Learned estimates of DFT results for known or invented materials (not first-principles results)

## β-(AlxLu1−x)2O3 (x = 0.375)/β-AlxIn1−xGaO3 (x = 0.75) interface on β-Al0.5Ga1.5O3(010)
an ML model of a dielectric-dependent hybrid with spin–orbit coupling results
remark: this method failed a lab check
Ev(β-Al0.75Lu1.25O3) - Ev(β-Al0.75In0.25GaO3): 0.47 eV

## orthorhombic RuAs2(010)/CsCl-type HoMg(100) junction
ML-r2SCAN+rVV10 results
remark: this method failed a lab check
work of separation: 3.30 J/m^2

## trigonal CaMg2Bi2(0001) covered by hexagonal MoTe2(0001)
ML-r2SCAN+rVV10 with HSE06 band edges results
Ev(MoTe2) - Ev(CaMg2Bi2): -1.48 eV

## hexagonal CaAg4Zn6 in P-6m2, (11-21) surface
ML-r2SCAN results
work function φ: 3.95 eV

## rhombohedral Mg4Al3Zn2Ga18 in R3
ML-r2SCAN results
estimated E_gap: 0.00 eV

## amorphous In29Te39W18S14
ML-r2SCAN results
remark: a learned potential made the glass
static relative permittivity εr: 22.5

## rhombohedral NaSr7Ru2O12 in R32, O diffusing interstitially, path: the easiest
ML-r2SCAN on a learned potential's paths results
activation barrier for hopping: 1.01 eV

## tetragonal Y5Ir4Pd in P4/mmm
ML-r2SCAN results
estimated E_gap: 0.00 eV